Estimated by a model fitted to DFT

[ML-r²SCAN+rVV10] cubic Ge(110)/tetragonal Tb2O2Te(103) interface: work of separation = 0.95 J/m²
[ML-r²SCAN+rVV10] cubic ZrMo2(110)/hexagonal AlB2(0001) interface: work of separation = 4.62 J/m²
[ML-r²SCAN+rVV10] orthorhombic Cr3C2(101)/hexagonal Nb2AlC(0001) interface: work of separation = 5.26 J/m²
[ML-r²SCAN+rVV10] cubic MgAu(110)/cubic CdF2(110) interface (remark: this method failed a lab check: work of separation): work of separation = 1.51 J/m²
[ML-r²SCAN+rVV10] orthorhombic IrSi(011)/trigonal MgI2(0001) interface (remark: this method failed a lab check: work of separation): work of separation = 0.32 J/m²
[ML-r²SCAN+rVV10] cubic CoAl(110)/hexagonal Zr5Al3C(10-10) interface: work of separation = 3.68 J/m²
[ML-r²SCAN+rVV10] P-6m2 LiPd(10-11) on P63/mmc BaNiO3(11-20) (remark: this method failed a lab check: work of separation): work of separation = 1.79 J/m²
[ML-r²SCAN+rVV10] orthorhombic TiGe2(111)/cubic TiRu(100) interface: work of separation = 4.19 J/m²
[ML-r²SCAN+rVV10] orthorhombic Cs2Se3(110)/rhombohedral Ba2NF(01-12) interface: work of separation = 0.46 J/m²
[ML-r²SCAN+rVV10] hexagonal SrPd5(10-10)/monoclinic Y2Si2O7(010) interface (remark: this method failed a lab check: work of separation): work of separation = 1.19 J/m²
[ML-r²SCAN+rVV10] tetragonal Pt2Si(100)/PbFCl-type LaSF(001) interface (remark: this method failed a lab check: work of separation): work of separation = 1.2 J/m²
[ML-r²SCAN+rVV10] Pmmn Ag3Sn(100) on R-3 Ba2BiSbO6(0001) (remark: this method failed a lab check: work of separation): work of separation = 0.76 J/m²
[ML-r²SCAN+rVV10] tetragonal NbP(001)/orthorhombic La3TaO7(100) interface (remark: this method failed a lab check: work of separation): work of separation = 1.86 J/m²
[ML-r²SCAN+rVV10] CsCl-type TiRe(110)/tetragonal Th2N2Te(103) interface (remark: this method failed a lab check: work of separation): work of separation = 2.58 J/m²
[ML-r²SCAN+rVV10] body-centered cubic Mo(100)/orthorhombic SrSnO3(001) interface (remark: this method failed a lab check: work of separation): work of separation = 3.22 J/m²
[ML-r²SCAN+rVV10] tetragonal MnGa(001)/cubic BaTe(100) interface (remark: this method failed a lab check: work of separation): work of separation = 0.89 J/m²